{"formula": "Li2U4W4O25", "sg": "P1", "xc": "ML-r²SCAN+U", "formation energy per atom [eV per atom]": -2.68}
{"formula": "Mg6Ag3Ga", "sg": "P21/m", "xc": "ML-DFT-r2SCAN", "formation energy per atom [eV per atom]": -0.13}